Calculated results with some random noise added

According to approximate HSE06, a Ta-on-Hf substitution adjacent to a Sr-on-Hf substitution in HfO2 in Pca2_1, No. 29 has a binding energy E_b (Sr_Hf (q = -2) + Ta_Hf (q = 0) → (Sr_Hf-Ta_Hf) (q = -2), isolated defects minus complex) of 0.36 eV.